Machine-learning estimates, not calculations

| Crystal | Space group | Case | Theory | Result |
|---|---|---|---|---|
| diamond-cubic germanium | Fd-3m | defect pair of substitutional bismuth and substitutional oxygen | ML-predicted DFT-HSE06 | complex binding energy for (Bi_{Ge}–O_{Ge})^{0} formed from Bi_{Ge}^{+} + O_{Ge}^{-} (> 0 is attractive) 1.42 eV |
| 2H-aluminium nitride | - | defect pair of yttrium substituting for aluminum and a nickel interstitial | surrogate DFT-HSE06 | complex binding energy for (Y_{Al}–Ni_{i})^{-} formed from Y_{Al}^{0} + Ni_{i}^{-} (> 0 is attractive) 0.52 eV |
| Si2N2O | Cmc21 | vacancy of Si next to interstitial Ni | surrogate DFT-HSE06 | complex binding energy for (Va_{Si}–Ni_{i})^{4-} formed from Va_{Si}^{4-} + Ni_{i}^{0} (> 0 is attractive) 1.87 eV |
| hafnium(IV) oxide | Pca21 | defect pair of aluminum substituting for hafnium and sodium substituting for hafnium | ML-DFT-HSE06 | complex binding energy for (Al_{Hf}–Na_{Hf})^{4-} formed from Al_{Hf}^{-} + Na_{Hf}^{3-} (> 0 is attractive) -0.08 eV |
| zinc blende gallium monoarsenide | F-43m | defect pair of niobium substituting for gallium and a lithium interstitial | ML-estimated DFT-HSE06 | complex binding energy for (Nb_{Ga}–Li_{i})^{2+} formed from Nb_{Ga}^{+} + Li_{i}^{+} (> 0 is attractive) -0.22 eV |
| B4 zinc monoxide | - | defect pair of silver substituting for zinc and boron substituting for zinc | ML-predicted DFT-HSE06 | complex binding energy for E_F at the VBM (> 0 is attractive) 0.21 eV |
| cubic cadmium(II) telluride | - | defect pair of gallium substituting for cadmium and a fluorine interstitial | ML-predicted DFT-HSE06 | complex binding energy for (Ga_{Cd}–F_{i})^{0} formed from Ga_{Cd}^{+} + F_{i}^{-} (> 0 is attractive) 0.46 eV |
| low quartz (silicon(IV) oxide) | - | defect pair of a hydrogen interstitial and a lithium interstitial | ML-predicted DFT-HSE06 | complex binding energy for E_F at midgap (> 0 is attractive) -0.56 eV |